Neural-network predictions for real and hypothetical materials:

- PtIn2 (110) with an YNi2 (100) overlayer: ML-r²SCAN+rVV10 (remark: this method failed a lab check) work of interfacial separation 2.7 J/m²
- cubic TaN (100) with a Ba3SiO5 (110) overlayer: ML-r²SCAN+rVV10 (remark: this method failed a lab check) work of interfacial separation 1.5 J/m²
- Pa-3 FeS2(100) on Pnma Cs2S(100): ML-r²SCAN+rVV10 (remark: this method failed a lab check) work of interfacial separation 0.3 J/m²
- Ca2Ta2O7 (110) with a Bi2TeO6 (010) overlayer: ML-r²SCAN+rVV10 (remark: this method failed a lab check) work of interfacial separation 1.2 J/m²
- As2Te3 (001) with a Na3Sb (0001) overlayer: ML-r²SCAN+rVV10 (remark: this method failed a lab check) work of interfacial separation 0.6 J/m²
- TaVO5 (100) with a LaPd3 (100) overlayer: ML-r²SCAN+rVV10 (remark: this method failed a lab check) work of interfacial separation 1.4 J/m²
- Sr3P4 (100) with a SrAl4O7 (110) overlayer, lattice match 3: ML-r²SCAN+rVV10 (remark: this method failed a lab check) work of interfacial separation 1.4 J/m²
- Im-3m Ta(100) on P-4m2 Si3Ge(112) [diamond structure (110)]: ML-r²SCAN+rVV10 (remark: this method failed a lab check) work of interfacial separation 4.0 J/m²
- BAs (110) with a HfS2 (0001) overlayer, lattice match 3: ML-r²SCAN+rVV10 (remark: this method failed a lab check) work of interfacial separation 0.2 J/m²
- TiSi2 (111) (Fddd) with a NbIr (110) overlayer: ML-r²SCAN+rVV10 (remark: this method failed a lab check) work of interfacial separation 4.2 J/m²
- Cu3Al (001) with an Ag (100) overlayer: ML-r²SCAN+rVV10 (remark: this method failed a lab check) work of interfacial separation 2.4 J/m²
- cubic BN (110) with a Bi2S3 (100) overlayer: ML-r²SCAN+rVV10 (remark: this method failed a lab check) work of interfacial separation 0.3 J/m²
- F-43m AlAs(110) on Pcca BiGaO3(100): ML-r²SCAN+rVV10 (remark: this method failed a lab check) work of interfacial separation 1.6 J/m²
- RbBr (100) with a Ba2PbO4 (001) overlayer: ML-r²SCAN+rVV10 (remark: this method failed a lab check) work of interfacial separation 0.4 J/m²
- Pmmn Cu3Sn(100) on P-6m2 WC(11-20): ML-r²SCAN+rVV10 (remark: this method failed a lab check) work of interfacial separation 3.2 J/m²
- MgAl2O4 (100) with a TiGe2 (010) overlayer: ML-r²SCAN+rVV10 (remark: this method failed a lab check) work of interfacial separation 1.7 J/m²
- InGaAs2 (001) [zincblende (100)] with a ZrB12 (100) overlayer: ML-r²SCAN+rVV10 (remark: this method failed a lab check) work of interfacial separation 1.7 J/m²
- Ag3PS4 (110) with a MoO3 (100) overlayer: ML-r²SCAN+rVV10 (remark: this method failed a lab check) work of interfacial separation 0.2 J/m²
- R-3m Sb(0001) on R-3m KLaTe2(0001): ML-r²SCAN+rVV10 (remark: this method failed a lab check) work of interfacial separation 0.2 J/m²
- orthorhombic CaBi2Ta2O9 (100) with a SiC2N4 (111) overlayer: ML-r²SCAN+rVV10 (remark: this method failed a lab check) work of interfacial separation 1.2 J/m²
- cubic C (110) with a SiTe2 (0001) overlayer, lattice match 3: ML-r²SCAN+rVV10 (remark: this method failed a lab check) work of interfacial separation 1.2 J/m²
- Pm-3n W(100) on Ia-3 Pr2O3(110), fit 2: ML-r²SCAN+rVV10 (remark: this method failed a lab check) work of interfacial separation 2.3 J/m²
- Pm-3m MgAg(110) on Fm-3m PbPo(100): ML-r²SCAN+rVV10 (remark: this method failed a lab check) work of interfacial separation 0.9 J/m²
- RhF3 (10-14) with an AlInP2 (112) [zincblende (110)] overlayer: ML-r²SCAN+rVV10 (remark: this method failed a lab check) work of interfacial separation 2.9 J/m²
- R-3m Sb(0001) on F-43m BN(100), fit 2: ML-r²SCAN+rVV10 (remark: this method failed a lab check) work of interfacial separation 0.8 J/m²
- MgMoO4 (110) with a trigonal Pr2O3 (0001) overlayer: ML-r²SCAN+rVV10 (remark: this method failed a lab check) work of interfacial separation 1.0 J/m²
- RbNdO2 (10-14) with a Lu2O3 (100) overlayer: ML-r²SCAN+rVV10 (remark: this method failed a lab check) work of interfacial separation 1.5 J/m²
- MgAl2C2 (10-11) with a NdOCl (001) overlayer: ML-r²SCAN+rVV10 (remark: this method failed a lab check) work of interfacial separation 0.3 J/m²
- BaSnO3 (110) with a VIr3 (110) overlayer: ML-r²SCAN+rVV10 (remark: this method failed a lab check) work of interfacial separation 2.7 J/m²
- Cu3TaS4 (110) with a SrMg2Bi2 (10-11) overlayer: ML-r²SCAN+rVV10 (remark: this method failed a lab check) work of interfacial separation 0.8 J/m²
- PmPo (100) with a rhombohedral Al2O3 (01-12) overlayer: ML-r²SCAN+rVV10 (remark: this method failed a lab check) work of interfacial separation 1.0 J/m²
- P-3m1 Li2CeN2(0001) on Fm-3m SnTe(100): ML-r²SCAN+rVV10 (remark: this method failed a lab check) work of interfacial separation 0.6 J/m²